Approximate values: calculated results with some random noise added.

Result for a-Ti₀.₃₃Si₀.₆₇/Si contact sample 3 with interstitial Sn in the film (site 2, neighbors: 2 Ti, 6 Si), approximate HSE06 + SOC level, segregation energy with respect to a bulk site: about 0.76 eV.
Evaluating the segregation energy with respect to a bulk site for a-Ti₀.₅₀(Si,Ge)0.50/Si₀.₅Ge₀.₅ contact sample 5 with interstitial Se in the film (site 3, neighbors: 3 Ti, 3 Ge, 2 Si) with approximate r²SCAN (VASP, relaxed) gives about -2.60 eV.
For wide sample 3 of the contact of amorphous Ti₀.₅₀Si₀.₅₀ on silicon with Si replaced by P at plane 5, site 3 (4 Si neighbours), the segregation energy with respect to a bulk site at the approximate r²SCAN (VASP, relaxed) level of theory is about -0.2 eV.
The approximate r²SCAN (VASP, relaxed, spin orbit: False) segregation energy with respect to a bulk site for the In-doped a-Ti₀.₅₀Si₀.₅₀/Si contact (sample 1, dopant on Si site 4 in plane 4, with 4 Si neighbors) is about -0.8 eV.
